Machine-learning estimates, not calculations

CoGa(110) [Pm-3m]/HfO$_{2}$(111) [Fm-3m] junction by ML-predicted r2SCAN+rVV10 (remark: this method failed a lab check: work of separation) → W$_{sep}$ 0.65 J m⁻²
MgB$_{2}$(10-11) [P6/mmm]/W(111) [Im-3m] junction by ML-predicted r2SCAN+rVV10 → W$_{sep}$ 3.54 J m⁻²
V(110) [Im-3m]/Pt$_{3}$Si(11-1) [C2/m] junction by ML-predicted r2SCAN+rVV10 → W$_{sep}$ 5.31 J m⁻²
SrAgP(10-10) [P6$_{3}$/mmc]/TlI(111) [Cmcm] junction by ML-predicted r2SCAN+rVV10 → W$_{sep}$ 0.73 J m⁻²
Ir(111) [Fm-3m]/Pd$_{3}$S(111) [Cmcm] junction by ML-predicted r2SCAN+rVV10 → W$_{sep}$ 3.54 J m⁻²
LaSeF(10-10) [P6$_{3}$/mmc]/CuAlO$_{2}$(01-12) [R-3m] junction by ML-predicted r2SCAN+rVV10 → W$_{sep}$ 0.57 J m⁻²
Re(0001) [P6$_{3}$/mmc]/SrPd$_{2}$(100) [Fd-3m] junction by ML-predicted r2SCAN+rVV10 → W$_{sep}$ 2.93 J m⁻²
Ta$_{2}$N(0001) [P-31m]/PbTe(110) [Fm-3m] junction by ML-predicted r2SCAN+rVV10 (remark: this method failed a lab check: work of separation) → W$_{sep}$ 2.04 J m⁻²
Fm-3m Ca(100) on Pnma YScO3(001) by ML-predicted r2SCAN+rVV10 (remark: this method failed a lab check: work of separation) → W$_{sep}$ 1.27 J m⁻²
Pm-3m LaMg(110) on I4/mmm TiGa3(112) by ML-predicted r2SCAN+rVV10 → W$_{sep}$ 2.21 J m⁻²
Rh(111) on top of PdSi(011) by ML-predicted r2SCAN+rVV10 (remark: this method has passed no lab check, and failed one on pairs that react) → W$_{sep}$ 3.92 J m⁻²
Fm-3m NbC(100) on Pm-3m CuAu3(100) by ML-predicted r2SCAN+rVV10 → W$_{sep}$ 2.26 J m⁻²
P63/mmc V2AlC(0001) on Fm-3m GeTe(111) by ML-predicted r2SCAN+rVV10 (remark: this method failed a lab check: work of separation) → W$_{sep}$ 2.99 J m⁻²
P-3m1 Sc2C(01-11) on I4/mmm MoSi2(001) by ML-predicted r2SCAN+rVV10 → W$_{sep}$ 3.86 J m⁻²
LaNi$_{2}$(100) [Fd-3m]/LiGa(111) [Fd-3m] junction by ML-predicted r2SCAN+rVV10 → W$_{sep}$ 1.8 J m⁻²
Pa-3 CuS2(110) on Pnma LaInO3(100) by ML-predicted r2SCAN+rVV10 (remark: this method failed a lab check: work of separation) → W$_{sep}$ 1.22 J m⁻²